Approximate values: calculated results with some random noise added.

The short answer is that the approximate HSE06 ΔEm for migration in the (0 0 1) plane for oxygen-vacancy-assisted migration of oxygen-site fluorine in BeO (P63mc, wurtzite, q=+3) (remark: The guest and the vacancy have formal charges of one sign, so they may repel, and be kept together only by the definition) is about 1.58 eV.
Entry for a complex of a silicon dopant on an arsenic site and a vacant arsenic site (SiAs–VAs) in zinc-blende AsB (remark: Si_As–v_As(-2) can rearrange into a lower defect; v_As(-1) can rearrange into a lower defect): approximate r2SCAN E_bind for (Si_As-Va_As)^2- from Si_As^- + Va_As^- (positive means attraction) = -0.9 eV.
Applied to B in place of Ge or Si at the interface of Si0.5Ge0.5 on Si(111) (0.65×10¹⁴ per cm²) (remark: the alloy is an ordered stand-in), approximate r2SCAN gives the segregation energy E_seg from the Si0.5Ge0.5 interior as about -0.02 eV.
The approximate HSE06 with spin–orbit coupling prediction for the ΔEc (Si0.03125Ge0.96875 relative to Si) of the interface of Si with Si0.03125Ge0.96875 on a (110) Ge substrate is 0.24 eV.
The table lists the approximate r2SCAN lowest energy found at a separation of 4.83 Å relative to the nearest-neighbor pair (charge state +3) for a complex of an antimony dopant on a tin site and a vacant oxygen site (SbSn–VO) in rutile O2Sn as -0.56 eV.
Approximate HSE06 E_bind for neutral defects (positive means attraction) for S on N's site next to interstitial H in wurtzite GaN (P63mc): about 1.7 eV.
Density functional theory with approximate HSE06 puts the E_bind for neutral defects (positive means attraction) for Sr on Hf's site next to Sr on Hf's site in HfO2 (Pca21) at 0.51 eV.
